# Estimates from a network trained on simulations for materials that may not exist (not simulated directly)

| formula | space group | theory | result |
|---|---|---|---|
| Ag1 In4 Y5 | P4/mmm, tetragonal | ML-r²SCAN | interband ε2 (1.5 eV) 28 |
| Er1 Ge1 Ru1 | P4/nmm, tetragonal | ML-r²SCAN | reflectance (dip in reflectance) 40 % |